## K2CuAs in Cmcm, No. 63
ML-r²SCAN+rVV10 shifted to the HSE06 gap results
efficiency of an ideal solar cell 0.5 μm thick by direct absorption: 15.4 %

## Mg2Cr2S5 in C2/m, No. 12
ML-HSE06 results
predicted least direct gap: 2.22 eV

## SrCaMgGe2O7 in P21, No. 4, at a temperature of 300 K
ML-r2SCAN results
median speed (heat carriers): 2.22 km/s

## P63/mcm Ti5Si3(10-10) on Pm-3m ErMg(110)
ML-r²SCAN+rVV10 results
shortest distance across: 2.76 Å

## MgSc3BiTe7 in Cm, No. 8
ML-r²SCAN+rVV10 results
predicted gap slope with log volume: 2.19 eV

## WZnAl2(001) slab in I-4m2, No. 119
ML-r2SCAN results
tensile surface stress averaged over directions: 2.23 N/m

## P4/nmm BiOCl(001)/F-43m InP(110) interface
ML-r²SCAN+rVV10 results
shortest distance across: 3.09 Å

## YMn3Sn4Ir3 in Pmm2
ML-r2SCAN results
daylight through a 10 nm film: 27.4 %